# Output of a DFT surrogate for known or invented materials

With ML-r²SCAN+rVV10 with HSE06 band edges, we obtain for an YRh2(111)/tetragonal BaTiO3(100) stack (remark: this method failed a lab check) an n-SBH of 0.13 eV.